a hexagonal Y₃N₂S(202̄1) slab [P6₃/mmc] was studied in ML-r²SCAN, where its surface energy equals 1.33 J/m2.
Within ML-r²SCAN, a monoclinic BaMgSiSe₄(120) slab [P2₁/m] is found to have a surface energy of 0.28 J/m2.
Within ML-r²SCAN, an orthorhombic K₂Mg₅As₄(100) slab [Cmcm] is found to have a surface energy of 0.54 J/m2.
a trigonal CaMnTe₂(101̄0) slab [P3̄m1] was studied in ML-r²SCAN+rVV10, where its surface energy equals 0.68 J/m2.
an orthorhombic Mg₁₁BeGe₁₂P₂₄(043) slab [Cmcm] was studied in ML-r²SCAN, where its surface energy equals 0.81 J/m2.
an orthorhombic PtFe₅(110) slab [Cmmm] was studied in ML-r²SCAN, where its surface energy equals 2.40 J/m2.
The (01-1) surface of AlGa2CuO6 [P-1] was studied in ML-r²SCAN+rVV10, where its surface energy equals 1.33 J/m2.
Within ML-r²SCAN, a tetragonal Ta₄ReIr₂(001) slab [P4/nmm] is found to have a surface energy of 2.71 J/m2.